Estimated by a model fitted to DFT

cubic YMg(111) grown on D03 LaMg<sub>3</sub>(111) by surrogate r²SCAN+rVV10 -> W<sub>sep</sub> 2.52 J/m2
Pnma NdScO3(101) on I4/mmm Ba2ZrO4(001) by surrogate r²SCAN+rVV10 -> W<sub>sep</sub> 1.84 J/m2